| crystal | symmetry | functional | remark | result |
|---|---|---|---|---|
| nickel subsulfide (01-12)/cadmium tin phosphide (110) | - | ML-r2SCAN+rVV10 | this method failed a lab check | work of separation (WoS) 1.4 J/m^2 |
| Sr2SiS4 | Ama2 | ML-r2SCAN+rVV10 | without LO-TO splitting | top zone-centre optical mode 534 cm⁻¹ |
| amorphous In55Nb29Al16 oxide | - | ML-r2SCAN meta-GGA | a learned potential made the glass | static dielectric constant ε_0 17 |
| interface between silver(001) and scandium oxide (110) | - | ML-r2SCAN+rVV10 with HSE06 band edges | - | n-type SBH 2.4 eV |
| a-Te-Sb-Ge-Se (32 at.% Sb, 19 at.% Ge and 14 at.% Se, balance Te) | - | ML-r2SCAN+rVV10 | a learned potential made the glass | energy of formation from the elements 0.0 eV per atom |
| K2Sc2ZrSe6 | C2/m | ML-HSE06 hybrid DFT | - | estimated energy gap 1.9 eV |
| interface between CuZn(110) and B-terminated yttrium diboride (0001) | - | ML-r2SCAN+rVV10 | this method failed a lab check | interfacial cleavage energy 3.9 J/m^2 |
| In0.25Ga0.75As0.3125Sb0.6875/In0.4375Al0.5625As0.625Sb0.375 interface, coherently strained to (001)-oriented GaSb | - | ML-HSE06+SOC | this method failed a lab check | conduction band offset (In0.4375Al0.5625As0.625Sb0.375 relative to In0.25Ga0.75As0.3125Sb0.6875) 0.3 eV |